Learned estimates of DFT results (not simulated directly).

When Ba3SrRu2O9 [P-3m1] is calculated with ML-hybrid DFT (HSE06), the electronic contribution to the dielectric constant is 5.19.
When AgCsCO3 [Ibca, orthorhombic] is calculated with ML-DFT (r2SCAN), the electronic contribution to the dielectric constant is 2.98.
We ran ML-DFT (r2SCAN) on Al2Mg4Te7 [P2_1, monoclinic] and found that its ε_∞ (r2SCAN) is 5.50.
When Sn5(PO4)6 [R3] is calculated with ML-DFT (r2SCAN), the electronic contribution to the dielectric constant is 2.91.
We ran ML-hybrid DFT (HSE06) on rubidium magnesium fluoride [Pm-3m, cubic] and found that its electronic contribution to the dielectric constant is 2.09.
When lithium bromide [P6_3mc, hexagonal] is calculated with ML-hybrid DFT (HSE06), the electronic contribution to the dielectric constant is 2.66.
We ran ML-hybrid DFT (HSE06) on tricalcium disilicate [I4/mmm, tetragonal] and found that its electronic contribution to the dielectric constant is 3.36.
When GaNaGe2O6 [C2/c, monoclinic] is calculated with ML-hybrid DFT (HSE06), the electronic contribution to the dielectric constant is 3.12.
When PtBi3Sc3S10 [P31m, trigonal] is calculated with ML-r²SCAN and r²SCAN+rVV10, the electronic contribution to the dielectric constant is 9.7.
We ran ML-DFT (r2SCAN) on Al2Ca3TeO9 [P2_1/c, monoclinic] and found that its electronic contribution to the dielectric constant is 3.53.
We ran ML-DFT (r2SCAN) on Al2AcPrO6 [R3, rhombohedral] and found that its ε_∞ (r2SCAN) is 4.23.
We ran ML-DFT (r2SCAN) on Ba3(PS4)(PMg4) [P-1] and found that its electronic contribution to the dielectric constant is 5.26.
We ran ML-hybrid DFT (HSE06) on AcSr2SbO6 [P2_1/c, monoclinic] and found that its electronic contribution to the dielectric constant is 3.57.
We ran ML-DFT (r2SCAN) on Sc3GaO6 [R-3] and found that its electronic contribution to the dielectric constant is 4.14.
We ran ML-DFT (r2SCAN) on Na3Sr3GaP4 [P-1] and found that its electronic contribution to the dielectric constant is 6.71.
We ran ML-hybrid DFT (HSE06) on In2P2O7 [P2_1/c, monoclinic] and found that its electronic contribution to the dielectric constant is 3.09.